| crystal | symmetry | method | Young modulus [GPa] |
|---|---|---|---|
| Ti<sub>6</sub>Cr<sub>3</sub>Mo<sub>6</sub>Ru<sub>11</sub> | No. 123 | ML-DFT-r2SCAN | 293 |